Compound; Symmetry; Method; Remark; Result
orthorhombic CdCuScTeSe2; Cmcm; ML-r2SCAN+rVV10; without LO-TO splitting; ω_max(Γ) 241 cm⁻¹
Sr0.5Ca0.5Hf0.75Sn0.25O3/PbSn0.25Hf0.75O3 heterostructure, strained to SrHfO3 (001); -; an ML model of a dielectric-dependent hybrid+SOC; this method failed a lab check; Ec(PbHf0.75Sn0.25O3) - Ec(Sr0.5Ca0.5Hf0.75Sn0.25O3) -1.9 eV